At the ML-DFT-r2SCAN level, a Ta₃PdSr₂(011) slab in Fmmm shows a work function of 2.67 eV. According to ML-DFT-r2SCAN, a Zr₃BaC₂N₂(0001) slab in R3̄m has a work function of 2.24 eV. At the ML-r²SCAN+rVV10 level, a Ba₆Ge₂ON(310) slab in I4/m shows a work function of 2.25 eV. According to ML-DFT-r2SCAN, an In₆PtIr₆Mg₄(110) slab in Im3̄m has a work function of 4.16 eV. At the ML-DFT-r2SCAN level, a MnMo₂W₂(101̄4) slab in R3̄m shows a work function of 4.07 eV. According to ML-DFT-r2SCAN, a Pt₅Pd₁₀Cu₆Ba₃(010) slab in I2₁2₁2₁ has a work function of 3.80 eV. According to ML-DFT-r2SCAN, an In₂Pd₂Ti(001) slab in Pmmn has a work function of 4.30 eV. According to ML-DFT-r2SCAN, an InPt₂Sc₆(110) slab in Immm has a work function of 3.70 eV. At the ML-DFT-PBEsol level, a Hf₈C₄N(011̄5) slab in R3̄m shows a work function of 3.57 eV. At the ML-DFT-r2SCAN level, a GaPt₂(001) slab in Pmma shows a work function of 4.95 eV. At the ML-DFT-r2SCAN level, an Os₆Fe₁₅Ti₈Th₃(0001) slab in P3̄m1 shows a work function of 3.24 eV. According to ML-r²SCAN+rVV10, the (10-10) surface of SrLa2O2N in P-3m1 has a work function of 2.78 eV. At the ML-DFT-r2SCAN level, a Cr₆N₅(112̄2) slab in P6̄m2 shows a work function of 4.05 eV. At the ML-r²SCAN+rVV10 level, an InEu₃O(211) slab in Pm3̄m shows a work function of 2.62 eV. At the ML-DFT-r2SCAN level, a Mg₁₂ScY₃(101) slab in P4/mmm shows a work function of 3.48 eV. At the ML-DFT-r2SCAN level, a HfNi₃Sr₂(101̄0) slab in P6₃/mmc shows a work function of 2.46 eV.